Task: estimate the ML-DFT-r2SCAN result for tetragonal Rh2AuAl3 (#123).
Answer: plasma frequency 5.6 eV

Q: What does ML-DFT-r2SCAN give for rhombohedral Ca6Mg7 (#166)?
A: The plasma frequency is 4.1 eV.

Task: estimate the ML-DFT-r2SCAN result for monoclinic LaPtCuSn2 (#11).
Answer: plasma frequency 4.8 eV

Task: estimate the ML-DFT-r2SCAN result for tetragonal MnFe5Al6 (#123).
Answer: plasma frequency 2.9 eV

Q: What does ML-DFT-r2SCAN give for tetragonal Sc9HfNi2 (#123)?
A: The plasma frequency is 1.9 eV.

Task: estimate the ML-DFT-r2SCAN result for monoclinic Ba6Rh3Sn (#11).
Answer: plasma frequency 1.4 eV

Task: estimate the ML-DFT-r2SCAN result for trigonal Ti7Ga2 (#164).
Answer: plasma frequency 2.0 eV

Q: What does ML-DFT-r2SCAN give for orthorhombic ZrMnFe (#74)?
A: The plasma frequency is 3.4 eV.

Q: What does ML-DFT-r2SCAN give for orthorhombic Ti2NbIr (#40)?
A: The plasma frequency is 3.5 eV.

Task: estimate the ML-DFT-r2SCAN result for tetragonal Sr2NiSn2Ge (#123).
Answer: plasma frequency 4.0 eV

Q: What does ML-DFT-r2SCAN give for orthorhombic BaSc12Al5Au (#19)?
A: The plasma frequency is 1.1 eV.

Q: What does ML-r2SCAN+rVV10 give for tetragonal Pd8Bi5As (#82)?
A: The plasma frequency is 3.2 eV.

Q: What does ML-DFT-r2SCAN give for orthorhombic SrMg5Si2 (#71)?
A: The plasma frequency is 2.3 eV.

Task: estimate the ML-DFT-r2SCAN result for cubic ZrNiPtZn (#216).
Answer: plasma frequency 3.7 eV

Task: estimate the ML-DFT-r2SCAN result for tetragonal ScZnMo (#129).
Answer: plasma frequency 3.7 eV

Task: estimate the ML-DFT-r2SCAN result for cubic Ti3Hf (#221).
Answer: plasma frequency 4.1 eV

Task: estimate the ML-DFT-r2SCAN result for rhombohedral BaSc4V2CuP2Rh8 (#160).
Answer: plasma frequency 2.4 eV

Task: estimate the ML-DFT-r2SCAN result for Mn4Nb2Sn3C3 (P4mm).
Answer: plasma frequency 3.0 eV

Task: estimate the ML-r2SCAN+rVV10 result for orthorhombic La9Y3Sn2Te6As4 (#20).
Answer: plasma frequency 2.4 eV

Q: What does ML-DFT-r2SCAN give for tetragonal Sc6AlGa3Pd12 (#112)?
A: The plasma frequency is 4.1 eV.

Q: What does ML-DFT-r2SCAN give for trigonal Al2GeB2Ru (#143)?
A: The plasma frequency is 3.4 eV.

Task: estimate the ML-DFT-r2SCAN result for hexagonal CaAu2 (#191).
Answer: plasma frequency 6.0 eV

Q: What does ML-DFT-r2SCAN give for hexagonal Nb3Zr3RuBi2 (#189)?
A: The plasma frequency is 2.7 eV.

Q: What does ML-DFT-r2SCAN give for monoclinic Li26Mg6Pd3Se4 (#12)?
A: The plasma frequency is 3.6 eV.

Q: What does ML-DFT-r2SCAN give for Y5AgTe4 (I4/m)?
A: The plasma frequency is 1.8 eV.

Q: What does ML-DFT-r2SCAN give for orthorhombic Ca7Zn7Ga4Co3 (#31)?
A: The plasma frequency is 2.0 eV.

Task: estimate the ML-DFT-r2SCAN result for hexagonal Zr2Te (#189).
Answer: plasma frequency 2.3 eV

Task: estimate the ML-r2SCAN+rVV10 result for orthorhombic Zn2InGeSe4 (#31).
Answer: plasma frequency 2.3 eV

Q: What does ML-DFT-r2SCAN give for orthorhombic Ba2SnSb2 (#65)?
A: The plasma frequency is 3.1 eV.

Q: What does ML-DFT-r2SCAN give for tetragonal Y6Mg6In2Ni5Pt5 (#123)?
A: The plasma frequency is 3.6 eV.

Task: estimate the ML-r2SCAN, from the Fermi surface result for tetragonal TlNb4O5F (#123).
Answer: mean plasma frequency 2.6 eV

Q: What does ML-DFT-r2SCAN give for orthorhombic SrPd2Ir (#62)?
A: The plasma frequency is 2.8 eV.